A machine-learned model estimated all of the following values to approximate the stated functional; they are not calculations or measurements. Some random noise has been added.

Note on a single P atom replacing Se adjacent to an extra Hf atom on the monolayer in monolayer WSe2: binding energy (drop in energy from two distant neutral defects to one neutral pair) with surrogate HSE06 is 1.5 eV.
Evaluating the pair binding strength (energy by which the neutral pair lies below its separate neutral constituents) for the nearest-neighbour pair of the Nb_i defect and the Li_Si substitutional defect in SiGe with surrogate HSE06 gives about 2.40 eV.
For an interstitial Zn atom next to the Pt interstitial in BAs, the surrogate HSE06 neutral complex binding energy is 1.18 eV.
We report the surrogate HSE06 interstitial detachment energy (cost of moving the added interstitial far from the cluster, all species neutral) for the defect in silicon made by adding the Mn interstitial to a vacancy whose nearest neighbours include one S as 3.2 eV.
For a complex of one vacancy and three Ge on adjoining lattice sites in silicon after capturing Ag at an interstitial site, we find the surrogate HSE06 sequential binding energy (energy with which the preformed neutral cluster holds one further neutral interstitial) to be 4.36 eV.
The value we adopt for the surrogate r2SCAN+rVV10 relaxed interfacial work of separation of RuAl(110) in contact with α-MoB-type MoB(112) across an interface containing C at a dose of 3.9e14 cm^-2 (remark: this method has passed no lab check, and failed one on pairs that react) is 4.0 J/m².
Turning to one F atom in an interstitial position at the boundary between Si(110) and a film of RhSi (FeSi type) (remark: an idealized interface), the surrogate r2SCAN segregation energy (negative when the best interface site is more stable than a site inside the semiconductor) amounts to -1.0 eV.
Going by surrogate r2SCAN, the relaxed adhesion energy (work per area to split the interface, minimized over which surface keeps the impurity) for RuAl(110) bonded to ReB2(11-20) (rhenium diboride structure) with a sheet density of 6.7e14 Cl atoms per cm² in between (remark: not checked against measurements) should be 0.4 J/m2.
For the total vacancy-dopant binding energy of a vacant site bordered by two Al and one Te in substitutional positions in Si (remark: all defects neutral), surrogate HSE06 yields 5.36 eV.
The surrogate r2SCAN prediction for the best-site segregation energy of Li at an interstitial site at the Si(110) face beneath a layer of NbPt2 (remark: an idealized interface) is -1.1 eV.
The best-site segregation energy (interface minus semiconductor interior) obtained with surrogate r2SCAN for one Al atom in an interstitial position where Ni5Ga3 meets Si(111) (remark: an idealized interface) is -2.8 eV.
In the surrogate HSE06 description of an extra Al atom between lattice sites paired with Ru occupying one W site at nearest-neighbour distance in bulk 2H-WS2, the binding energy (cost of moving the two defects far apart, all species neutral) is about 1.19 eV.
According to surrogate r2SCAN, the relaxed separation energy per unit area for NiSi2(111) (fluorite structure) covered first with C at an areal density of 11.0 nm^-2 and then with TiAl(101) (remark: not checked against measurements) equals about 2.0 J/m².
The surrogate HSE06 result for the complex binding energy (sum of the two neutral formation energies minus that of the neutral pair) of B substituting for Si and Cu substituting for Si on neighbouring sites in SiGe (F-43m) is 0.1 eV.
In the surrogate HSE06 description of the defect in silicon made by adding an extra Ag atom between lattice sites to the vacancy-dopant cluster Zn4V (remark: all defects neutral), the stepwise interstitial binding energy is 2.8 eV.
